None of the values below was calculated or measured; each is a machine-learned estimate of what the named method would yield. Some random noise has been added.

For the Ru(0001)/YF₃(001) boundary decorated with 1/2 ML of Mn (remark: this method failed a lab check: a work of adhesion's change between two substrates), the relaxed interfacial work of separation at the ML-r2SCAN+rVV10 level of theory is about 1.1 J/m2.
Question: For Te on a host lattice site placed at the a-ScTaO₄-on-SiGe(001) interface (remark: an idealized interface; a learned potential made the glass), what is the segregation energy (dopant energy at the best interface site minus that inside the semiconductor) in ML-DFT (r2SCAN)? Answer: about -2.4 eV.
The predicted relaxed work of adhesion for the CuAu(101)/YB₆(111) interface after the addition of O at an areal density of 11.2 nm^-2 (remark: not checked against measurements), using ML-DFT (r2SCAN), is 0.1 J/m2.
Checked the ML-hybrid DFT (HSE06) complex binding energy (positive = bound) for neutral defects for interstitial F next to interstitial N in diamond-cubic Ge (Fd-3m) and got about 2.0 eV.
ML-hybrid DFT (HSE06) | N on Si's site next to Nb on Ge's site in zinc-blende SiGe (F-43m, an ordered alloy) | association energy for neutral pair from neutral constituents (energy released on pairing) | 2.49 eV
According to ML-hybrid DFT (HSE06), the binding energy of the complex (neutral defects, > 0 is attractive) for the Na_Cu-Cl_i associate in cuprite (Cu2O) equals 0.9 eV.
ML-DFT (r2SCAN) predicts the minimum segregation energy (interface minus semiconductor interior, at the most favourable site) for the Cu_i defect sitting between the La₃Se₄ (relaxed from COD 1537932) film and the Ge(001) surface (remark: an idealized interface) to be -1.1 eV.
In ML-hybrid DFT (HSE06), the binding energy (positive if they attract) (between neutral defects) associated with a vacancy of Zr next to B on Hf's site in HfZrO4 (Pc, an ordered alloy) is -0.2 eV.
The table lists the ML-hybrid DFT (HSE06) total binding energy (neutral cluster relative to all its separate neutral parts, positive if bound) for a vacancy decorated with one Al and three Mg on adjacent substitutional sites in elemental silicon-I as 5.9 eV.
For the sulfur-hydrogen pair (S(Ge)–H(i)) in Ge, the binding energy (neutral pair from neutral constituents, positive means attraction) at the ML-hybrid DFT (HSE06) level of theory is 1.71 eV.
The pair binding energy for neutral defects (energy cost of separating the pair) obtained with ML-hybrid DFT (HSE06) for Sc on Si's site next to interstitial C in zinc-blende SiGe (F-43m, an ordered alloy) is 1.25 eV.
Within the ML-hybrid DFT (HSE06) approximation, the association energy for neutral pair from neutral constituents (positive = bound) for Bi on O's site next to Te on O's site in α-quartz SiO2 (P3221) takes the value -0.03 eV.
